Compound  Symmetry  Functional  Predicted energy gap [eV]
BaYAlTiO6  Cm  ML-DFT-HSE06  4.14
C₆H₁₀AuCl  P4₁  ML-DFT-HSE06  4.88
MgZnNi₂F₁₆  R-3  ML-DFT-HSE06  2.40
Ca6Mg4Si25N40  C2/c  an ML model of an optimally tuned hybrid  5.26
La2LuMgTi2O9F  P1  ML-DFT-HSE06  4.57
Na₂Li₄Np₂PaTe₃Se₆  P-1  ML-DFT-HSE06  1.54
Al₄HfS₈  P2/m  ML-GW (G0W0@r2SCAN)  2.07
Sr₃Mg₆Ti₂Zn₃Se₁₇  P-1  ML-G0W0 with spin-orbit coupling  2.01
Cs₂Sr₂S₃  R-3m  ML-G0W0 with spin-orbit coupling  4.01
Sr8La3Al3Ge7O30  C2/c  ML-DFT-HSE06  2.80
AlAuP₈F₂₄  R3m  ML-HSE06+D3  4.65
BAl₃Sb₄  Pmn2₁  ML-HSE06+D3  1.20
Cs₃PAs₄·7H₂O  P2₁  ML-DFT-HSE06  4.02
La2Sr3Se3  P63/mcm  ML-DFT-HSE06  0.00
Ca₂CoO₃  Pmmn  ML-GW (G0W0@r2SCAN)  3.00
CsRbH₇N₃  P4₂/nmc  ML-DFT-HSE06  3.54
LiVCdSe₃S  P-1  ML-DFT-HSE06  1.76
Hf2MoZn  P6/mmm  ML-DFT-HSE06  0.00
Ca₈Mg₃CdTe₁₂  Cmmm  ML-DD-RSH-CAM with spin-orbit coupling  2.06
MgZn₃As₄  P2₁  ML-DFT-HSE06  1.02
HgCN2  P21/c  ML-GW (G0W0@r2SCAN)  3.68
Bi₂Sr₈S₅  P3m1  ML-DFT-HSE06  0.85
LuBiF₆  R32  ML-DFT-HSE06  6.65
Ca₇ZnIn₁₆O₃₂  P-43m  ML-DD-r2SCANH with spin-orbit coupling  4.54